Approximate values from a learned model for possibly hypothetical materials (not simulated directly):

BaO₅Pt₂ (P-1, No. 2) / ML-r2SCAN, without spin-orbit coupling, over all directions / electron effective mass: 3 m_e
Ca3Ta6O11 (P-3m1) / ML-r²SCAN / electron effective mass: 1.6 m_e
CdLi₂O₄Pb (I-42m, No. 121) / ML-r²SCAN / electron effective mass: 0.3 m_e
CaCl₄Sr (I4₁/amd, No. 141) / ML-r2SCAN+rVV10 / electron effective mass: 0.9 m_e